Predictions of a model fitted to DFT for possibly hypothetical materials (not calculations)

We ran ML-r2SCAN on tetragonal PtZrCuAu (#81) and found that its predicted band gap Eg is 0.0 eV.